At the ML-r²SCAN+rVV10 level, Cs2GdU2Te8Au3 (C2/m, #12) shows a shear modulus of 14.3 GPa.

According to ML-r²SCAN+rVV10, Si3As2S3 (Imm2, #44) has an effective mass (holes) of 0.64 m_e.

According to ML-DFT-HSE06, MgZr3In2Cu3Te3S6 (C2/c, #15) has an estimated band gap Eg of 0.00 eV.

At the ML-r²SCAN+rVV10 level, amorphous Mo64H36 at 2.478 g/cm³ (remark: a learned potential made the glass) shows a formation energy per atom of 0.29 eV/atom.